However they are worded, all statements below give machine-learned estimates of the named method's results, not calculations or measurements. Some random noise has been added.

For Se_Ge–Sb_Ge in diamond-cubic Ge, estimated DFT-HSE06 gives the pair binding energy (> 0 is attractive) for neutral defects as 0.69 eV.
Checked the estimated DFT-HSE06 binding energy (positive if they attract) (between neutral defects) for a complex of a substitutional Ta impurity at the Si site and a H interstitial defect in zinc-blende Si0.5Ge0.5 (F-43m, cubic, ordered alloy) and got 1.49 eV.
When the Fe_Ge-Fᵢ associate in germanium (Ge) is treated with estimated DFT-HSE06, the binding energy (positive if they attract) (between neutral defects) is about 1.74 eV.
With estimated DFT-HSE06, the Eb for neutral pair from neutral constituents (energy cost of separating the pair) for interstitial Cr next to interstitial Nb in zinc-blende SiGe (F-43m, an ordered alloy) is about 1.1 eV.
Within estimated DFT-HSE06, the binding energy (positive if they attract) (between neutral defects) for a nearest-neighbor Sr<sub>Ge</sub>–Ga<sub>Si</sub> pair in zinc-blende SiGe (ordered alloy) comes to 1.1 eV.
The Eb (neutral defects, > 0 is attractive) obtained with estimated DFT-HSE06 for a defect pair of substitutional Be and vanadium in an interstitial position in diamond cubic Si (Fd-3m) is 2.43 eV.
